Surrogate-model predictions

HfZrO4 (Pc), complex of the C interstitial and As occupying one O site at nearest-neighbour separation, an ordered alloy by estimated HSE06 (remark: shallow levels aren't counted) → transition level below conduction band (+3/+1) 2.29 eV
rutile GeO2, interstitial Co beside Fe at a Ge site by ML-predicted HSE06 (remark: shallow levels aren't counted) → transition level below conduction band (+3/+2) 3.67 eV
m-hafnium oxide, Sn substitutional on Hf adjacent to interstitial vanadium by ML-hybrid DFT (HSE06) (remark: shallow levels aren't counted) → (3+/2+) charge transition level below the CBM 3.2 eV
cubic Y2O3 (Ia-3), interstitial Be next to interstitial Mn by surrogate HSE06 (remark: shallow levels aren't counted) → +4/+3 thermodynamic level below the CBM 3.68 eV
rutile O<sub>2</sub>Ti (P4<sub>2</sub>/mnm), vanadium interstitial neighboring a Co interstitial by ML-estimated HSE06 (remark: shallow levels aren't counted) → (2+/+) CTL below the CBM 0.41 eV
α-Al2O3, complex of N occupying one O site and substitutional W on the Al site at nearest-neighbour separation by ML-HSE06 (remark: shallow levels aren't counted) → charge transition level (+1/0) below the conduction band minimum 3.8 eV
rutile SnO2 (P42/mnm), Sc at a Sn site beside F at an O site by estimated HSE06 (remark: shallow levels aren't counted) → transition level below conduction band (+2/+1) 2.78 eV
4H-SiC, complex of In substituting for Si and a N atom at an interstitial site by surrogate HSE06 (remark: shallow levels aren't counted) → 0/-1 level below the conduction band minimum 1.43 eV
monoclinic ZrO2 (P21/c), Zn at a Zr site next to an extra, interstitial N atom by estimated HSE06 (remark: shallow levels aren't counted) → ε(0/-1) measured down from the conduction band edge 2.54 eV
zinc-blende AlAs (F-43m), nearest-neighbour pair of the N interstitial and an interstitial Li atom by estimated HSE06 (remark: shallow levels aren't counted) → ε(+1/0) measured down from the conduction band edge 1.74 eV
wurtzite GaN (P63mc), Al on Ga's site next to P on Ga's site by ML-estimated HSE06 (remark: shallow levels aren't counted) → depth of the +2/0 level below the CBM 0.25 eV
ceria (CeO2), P replacing a Ce atom paired with a F_i interstitial by ML-HSE06 (remark: shallow levels aren't counted) → charge transition level (0/-2) below the conduction band minimum 0.39 eV
bixbyite In2O3 (Ia-3), nearest-neighbour configuration of substitutional S on the O site and La substituting for In by ML-HSE06 (remark: shallow levels aren't counted) → CBM-referenced depth of ε(+4/+2) 1.7 eV
β-Ga2O3, Zn at a site normally held by Ga with an extra Ni atom between lattice sites as its nearest neighbour by ML-estimated HSE06 (remark: shallow levels aren't counted) → CBM-referenced depth of ε(0/-1) 0.47 eV
zinc-blende BN, Sb_B-Si_B pair by ML-predicted HSE06 (remark: shallow levels aren't counted) → +2/+1 thermodynamic level below the CBM 2.74 eV
orthorhombic Si2N2O (Cmc21), interstitial vanadium atom complexed with an interstitial Mn atom by ML-HSE (remark: shallow levels aren't counted) → (2+/+) CTL below the CBM 3.73 eV